Machine-learning estimates, not calculations

Crystal & Theory & Ideal work of separation (W$_{sep}$) [J/m^2] \\
\hline
cubic V$_{3}$Sn(110)/L12 PaIr$_{3}$(110) stack & ML-r2SCAN+rVV10 & 6.58 \\
3C-Ag(100)/tetragonal NbPd$_{3}$(112) stack & ML-r2SCAN+rVV10 & 2.8 \\
cubic LuRh$_{2}$(110)/A15 W(100) stack & ML-r2SCAN+rVV10 & 5.15 \\
Pca21 HfO2(110) on P2/c InNbO4(110) & ML-r2SCAN+rVV10 & 3.12 \\
cubic ZrN(100)/monoclinic Pt$_{5}$Se$_{4}$(001) stack & ML-r2SCAN+rVV10 & 2.04 \\
monoclinic TiO(001)/hexagonal WC(11$\bar{2}$0) stack & ML-r2SCAN+rVV10 & 3.22 \\
bct In(110)/orthorhombic SrSn(111) stack & ML-r2SCAN+rVV10 & 1.03 \\
tetragonal Ta$_{4}$N$_{5}$(100)/tetragonal CoPt(100) stack & ML-r2SCAN+rVV10 & 3.05 \\